ZnHfSe2 in Amm2; ML-DFT-r2SCAN; reflectivity at 650 nm: 36.8 %
Y4PS3 in #65; ML-r2SCAN+rVV10; reflectivity at 650 nm: 77.4 %
Y3Mg18Al6NiAu6 in #157; ML-DFT-r2SCAN; reflectivity at 650 nm: 63.5 %
Y3Cu6Sn5 in #71; ML-DFT-r2SCAN; reflectivity at 650 nm: 52.6 %
SrNi2P4 in Fddd; ML-DFT-r2SCAN; reflectivity at 650 nm: 40.6 %
CaPtAs in #62; ML-DFT-r2SCAN; reflectivity at 650 nm: 37.4 %
CaRuZn in #74; ML-DFT-r2SCAN; reflectivity at 650 nm: 58.8 %
AgPd13 in I4/mmm; ML-DFT-r2SCAN; reflectivity at 650 nm: 72.1 %
W3TiTe2Se4S2 in #156; ML-r2SCAN+rVV10; reflectivity at 650 nm: 38.8 %
NiCoAsO in #129; ML-DFT-r2SCAN; reflectivity at 650 nm: 50.3 %
CuNi4S8 in #216; ML-DFT-r2SCAN; reflectivity at 650 nm: 51.3 %
Ag2GaAl6 in #71; ML-DFT-r2SCAN; reflectivity at 650 nm: 81.7 %
V4CuGaC2 in #187; ML-DFT-r2SCAN; reflectivity at 650 nm: 53.3 %
Ti4CuZnN2 in P-6m2; ML-DFT-r2SCAN; reflectivity at 650 nm: 49.5 %
Nd2HfAlN in #123; ML-DFT-r2SCAN; reflectivity at 650 nm: 55.8 %
Zn4Sb9Pt3Au8 in #123; ML-DFT-r2SCAN; reflectivity at 650 nm: 66.4 %
LaBi2Cu2O4Cr2 in #139; ML-r2SCAN+rVV10; reflectivity at 650 nm: 32.8 %
CaSc2Pd4Si4 in #71; ML-DFT-r2SCAN; reflectivity at 650 nm: 48.7 %
TeY2TiO in #123; ML-DFT-r2SCAN; reflectivity at 650 nm: 50.2 %
Rh3MgPt2 in #26; ML-DFT-r2SCAN; reflectivity at 650 nm: 74.5 %
Sr15La6Si12Ag6Ir2 in #64; ML-DFT-r2SCAN; reflectivity at 650 nm: 46.0 %
Y2LiGe2 in #127; ML-DFT-r2SCAN; reflectivity at 650 nm: 43.2 %
YPdSn3 in #65; ML-DFT-r2SCAN; reflectivity at 650 nm: 58.0 %
In4CuTa2 in #166; ML-DFT-r2SCAN; reflectivity at 650 nm: 58.6 %
Ag2PdAu in #42; ML-DFT-r2SCAN; reflectivity at 650 nm: 61.5 %
CaFe5 in #191; ML-DFT-r2SCAN; reflectivity at 650 nm: 55.4 %
Sc3Ir2AuAl3 in #189; ML-DFT-r2SCAN; reflectivity at 650 nm: 54.5 %
Sr4Pt3Sn in #25; ML-DFT-r2SCAN; reflectivity at 650 nm: 42.5 %
PCo4Se8 in #216; ML-DFT-r2SCAN; reflectivity at 650 nm: 42.3 %
Y3Mo2N6 in #139; ML-DFT-r2SCAN; reflectivity at 650 nm: 21.3 %
Rh3MgAu2 in #26; ML-DFT-r2SCAN; reflectivity at 650 nm: 68.6 %
Zr4SnC3 in #194; ML-DFT-r2SCAN; reflectivity at 650 nm: 51.2 %